# Learned estimates of DFT results for materials that may not exist (not calculations)

- Sc3Cu2Ga4 (C2/m): ML-PBEsol estimated electronic band gap 0.00 eV
- spinel PbFe2O4, V_Fe^{×} center, Fe-rich: ML-r²SCAN+U energy of formation 5.15 eV
- Sb6Zn5 (R-3c): ML-r2SCAN average linear thermal expansivity at T = 300 K 12.7 ppm/K
- SiTiO4 deposited on Si: ML-r²SCAN with hybrid band edges (remark: a learned potential made the glass; this method failed a lab check) CBO (insulator relative to the semiconductor) 0.88 eV
- ordered MnSi0.75Ge0.25 (Aea2), V_Si^{×} center, Si-rich: ML-r2SCAN energy of formation 1.65 eV
- RaAsSe3 (P21/c), Se vacancy, in the growth that favours it most: ML-r²SCAN+rVV10 with HSE06 band edges (remark: further charges may be stable) formation energy with the Fermi level at midgap 0.45 eV
- C12H10ClF3O3 (P-1): ML-r²SCAN+rVV10 electron effective mass 8.1 m_e
- CuPd(110) on Ca-terminated CaZrO3(010) (orthorhombic perovskite structure): ML-r²SCAN+rVV10 (remark: this method failed a lab check) work of separation 1.21 J/m2
- Co2Ge (P-3m1), (01-12) surface: ML-r²SCAN+rVV10 work function Φ 4.74 eV
- TiPb3W2O11 (Pmm2): ML-r²SCAN+rVV10 effective mass (holes) 1.30 m_e
- Ba3Sr16Ca21P32 (Pnn2), (301) surface: ML-r²SCAN+rVV10 surface formation energy 0.92 J/m2
- K10Np5Al3Co2Se20 (Cm): ML-r²SCAN+rVV10 electron effective mass 8.8 m_e